These calculated values have been blurred a little, so none is exact

approximate DFT-HSE06 gives Ga on Si's site next to Si on C's site in 4H-SiC [P63mc] (remark: Ga_Si–Si_C(+1) can rearrange into a lower defect; Ga_Si–Si_C can rearrange into a lower defect) a donor level (0/1+) above Ev of 0.7 eV. approximate DFT-HSE06 gives the S-vacancy pair (S_O–Vac_O) in m-hafnium oxide (remark: S_O–v_O(+8) is lower with its parts further apart; S_O–v_O(+8) has rearranged away from the named sites; S_O–v_O(+8) may not be converged; S_O–v_O(+6) is lower with its parts further apart; S_O–v_O(+6) has rearranged away from the named sites; S_O–v_O(+6) may not be converged; the host may rearrange around S_O–v_O(+6); the host may rearrange around S_O–v_O(+8); a level of S_O–v_O may be missing) a transition level (6+/8+) above Ev of 0.75 eV. approximate DFT-HSE06 predicts that the La-O pair (La_Al–Oᵢ) in alpha-alumina has a transition level (2−/0) above Ev of 3.7 eV. approximate DFT-HSE06 gives an O self-interstitial in alpha-quartz silica [P3₂21] an acceptor level (1−/0) above Ev of 3.86 eV.